ML estimates for possibly hypothetical materials.

ML-HSE06 + SOC gives an InGaAs (25% In)/CdMgSe (43.75% Cd) heterostructure, (001) orientation, at the in-plane lattice constant of GaAs (remark: this method failed a lab check) a conduction band offset of Cd₀.₄₃₇₅Mg₀.₅₆₂₅Se with respect to In₀.₂₅Ga₀.₇₅As of 0.21 eV. ML-HSE06 + SOC predicts that an In₀.₀₆₂₅Al₀.₉₃₇₅As₀.₅P₀.₅/InSb heterostructure, (001) orientation, at the in-plane lattice constant of AlAs (remark: this method failed a lab check) has a conduction band offset of InSb with respect to In₀.₀₆₂₅Al₀.₉₃₇₅As₀.₅P₀.₅ of -0.28 eV. ML-HSE06 + SOC predicts that an InGaSb (6.25% In)/Al₀.₉₃₇₅Ga₀.₀₆₂₅As₀.₃₁₂₅Sb₀.₆₈₇₅ heterostructure, (001) orientation, at the in-plane lattice constant of GaAs (remark: this method failed a lab check) has a conduction band offset of Al₀.₉₃₇₅Ga₀.₀₆₂₅As₀.₃₁₂₅Sb₀.₆₈₇₅ with respect to In₀.₀₆₂₅Ga₀.₉₃₇₅Sb of -0.13 eV. ML-HSE06 + SOC gives a CdTe/HgCdTe (43.75% Hg) heterostructure, (001) orientation, at the in-plane lattice constant of In₀.₈₁₂₅Ga₀.₁₈₇₅Sb (remark: this method failed a lab check) a conduction band offset of Hg₀.₄₃₇₅Cd₀.₅₆₂₅Te with respect to CdTe of -0.54 eV. ML-HSE06 + SOC predicts that an AlGaAs (87.5% Al)/InAlAs (31.25% In) heterostructure, (001) orientation, at the in-plane lattice constant of GaAs (remark: this method failed a lab check) has a conduction band offset of In₀.₃₁₂₅Al₀.₆₈₇₅As with respect to Al₀.₈₇₅Ga₀.₁₂₅As of 0.03 eV. ML-HSE06 + SOC predicts that a GaPSb (81.25% Sb)/Hg₀.₂₅Cd₀.₅₆₂₅Mg₀.₁₈₇₅Se heterostructure, (001) orientation, at the in-plane lattice constant of GaSb (remark: this method failed a lab check) has a conduction band offset of Hg₀.₂₅Cd₀.₅₆₂₅Mg₀.₁₈₇₅Se with respect to GaP₀.₁₈₇₅Sb₀.₈₁₂₅ of -0.54 eV. ML-HSE06 + SOC predicts that an InAsP (68.75% P)/In₀.₂₅Al₀.₇₅As₀.₆₈₇₅Sb₀.₃₁₂₅ heterostructure, (001) orientation, at the in-plane lattice constant of InP (remark: this method failed a lab check) has a conduction band offset of In₀.₂₅Al₀.₇₅As₀.₆₈₇₅Sb₀.₃₁₂₅ with respect to InAs₀.₃₁₂₅P₀.₆₈₇₅ of 0.81 eV. ML-HSE06 + SOC gives an InAsP (87.5% P)/In₀.₁₈₇₅Al₀.₆₂₅Ga₀.₁₈₇₅As₀.₃₇₅Sb₀.₆₂₅ heterostructure, (001) orientation, at the in-plane lattice constant of GaP (remark: this method failed a lab check) a conduction band offset of In₀.₁₈₇₅Al₀.₆₂₅Ga₀.₁₈₇₅As₀.₃₇₅Sb₀.₆₂₅ with respect to InAs₀.₁₂₅P₀.₈₇₅ of 0.11 eV. ML-HSE06 + SOC predicts that Zn0.625Cd0.375S0.9375Te0.0625/MgS on ZnSe(001) (remark: this method failed a lab check) has a conduction band offset of MgS with respect to Zn₀.₆₂₅Cd₀.₃₇₅S₀.₉₃₇₅Te₀.₀₆₂₅ of 0.92 eV. ML-HSE06 + SOC gives In0.125Ga0.875Sb/AlSb on GaAs0.125Sb0.875(001) (remark: this method failed a lab check) a conduction band offset of AlSb with respect to In₀.₁₂₅Ga₀.₈₇₅Sb of 0.38 eV. ML-HSE06 + SOC predicts that In0.4375Al0.5625As0.5Sb0.5/Al0.9375Ga0.0625As0.3125Sb0.6875 on InAs(001) (remark: this method failed a lab check) has a conduction band offset of Al₀.₉₃₇₅Ga₀.₀₆₂₅As₀.₃₁₂₅Sb₀.₆₈₇₅ with respect to In₀.₄₃₇₅Al₀.₅₆₂₅As₀.₅Sb₀.₅ of 0.23 eV. ML-HSE06 + SOC gives an InAsP (43.75% P)/AlAsSb (12.5% Sb) heterostructure, (110) orientation, at the in-plane lattice constant of AlP (remark: this method failed a lab check) a conduction band offset of AlAs₀.₈₇₅Sb₀.₁₂₅ with respect to InAs₀.₅₆₂₅P₀.₄₃₇₅ of 0.29 eV. ML-HSE06 + SOC predicts that an In₀.₅Ga₀.₅As₀.₉₃₇₅Sb₀.₀₆₂₅/Al₀.₇₅Ga₀.₂₅As₀.₉₃₇₅Sb₀.₀₆₂₅ heterostructure, (001) orientation, at the in-plane lattice constant of InP (remark: this method failed a lab check) has a conduction band offset of Al₀.₇₅Ga₀.₂₅As₀.₉₃₇₅Sb₀.₀₆₂₅ with respect to In₀.₅Ga₀.₅As₀.₉₃₇₅Sb₀.₀₆₂₅ of 0.73 eV. ML-HSE06 + SOC gives Al0.4375Ga0.5625As/Al0.6875Ga0.3125As0.6875P0.3125 on Si0.71875Ge0.28125(001) (remark: this method failed a lab check) a conduction band offset of Al₀.₆₈₇₅Ga₀.₃₁₂₅As₀.₆₈₇₅P₀.₃₁₂₅ with respect to Al₀.₄₃₇₅Ga₀.₅₆₂₅As of -0.20 eV. ML-HSE06 + SOC predicts that Ge/Si0.03125Ge0.96875 on GaAs(110) (remark: this method failed a lab check) has a conduction band offset of Si₀.₀₃₁₂₅Ge₀.₉₆₈₇₅ with respect to Ge of -0.01 eV. ML-HSE06 + SOC gives an Al₀.₉₃₇₅Ga₀.₀₆₂₅As₀.₈₇₅P₀.₁₂₅/InAlAs (87.5% In) heterostructure, (110) orientation, at the in-plane lattice constant of GaAs (remark: this method failed a lab check) a conduction band offset of In₀.₈₇₅Al₀.₁₂₅As with respect to Al₀.₉₃₇₅Ga₀.₀₆₂₅As₀.₈₇₅P₀.₁₂₅ of -0.51 eV. ML-HSE06 + SOC gives an AlSb/In₀.₁₈₇₅Al₀.₈₁₂₅As₀.₁₂₅Sb₀.₈₇₅ heterostructure, (001) orientation, at the in-plane lattice constant of InAs (remark: this method failed a lab check) a conduction band offset of In₀.₁₈₇₅Al₀.₈₁₂₅As₀.₁₂₅Sb₀.₈₇₅ with respect to AlSb of 0.01 eV. ML-HSE06 + SOC predicts that a GaAs/In₀.₅Al₀.₄₃₇₅Ga₀.₀₆₂₅As heterostructure, (001) orientation, at the in-plane lattice constant of InP (remark: this method failed a lab check) has a conduction band offset of In₀.₅Al₀.₄₃₇₅Ga₀.₀₆₂₅As with respect to GaAs of 0.20 eV. ML-HSE06 + SOC predicts that In0.3125Ga0.6875As0.75Sb0.25/InAs0.625P0.375 on GaSb(110) (remark: this method failed a lab check) has a conduction band offset of InAs₀.₆₂₅P₀.₃₇₅ with respect to In₀.₃₁₂₅Ga₀.₆₈₇₅As₀.₇₅Sb₀.₂₅ of 0.06 eV. ML-HSE06 + SOC predicts that a GaSb/CdSe heterostructure, (001) orientation, at the in-plane lattice constant of GaSb (remark: this method failed a lab check) has a conduction band offset of CdSe with respect to GaSb of -0.64 eV. ML-HSE06 + SOC predicts that an In₀.₁₂₅Al₀.₂₅Ga₀.₆₂₅As/InSb heterostructure, (001) orientation, at the in-plane lattice constant of InP (remark: this method failed a lab check) has a conduction band offset of InSb with respect to In₀.₁₂₅Al₀.₂₅Ga₀.₆₂₅As of 0.03 eV. ML-HSE06 + SOC gives an InAlN (25% In)/AlGaN (31.25% Al) heterostructure, (0001) orientation, at the in-plane lattice constant of InN (remark: this method failed a lab check) a conduction band offset of Al₀.₃₁₂₅Ga₀.₆₈₇₅N with respect to In₀.₂₅Al₀.₇₅N of -0.02 eV. ML-HSE06 + SOC gives an InAs/In₀.₂₅Al₀.₇₅As₀.₅₆₂₅Sb₀.₄₃₇₅ heterostructure, (001) orientation, at the in-plane lattice constant of InAs (remark: this method failed a lab check) a conduction band offset of In₀.₂₅Al₀.₇₅As₀.₅₆₂₅Sb₀.₄₃₇₅ with respect to InAs of 1.15 eV. ML-HSE06 + SOC predicts that a Ge/ZnMgS (37.5% Zn) heterostructure, (001) orientation, at the in-plane lattice constant of In₀.₀₆₂₅Ga₀.₉₃₇₅As (remark: this method failed a lab check) has a conduction band offset of Zn₀.₃₇₅Mg₀.₆₂₅S with respect to Ge of 0.34 eV.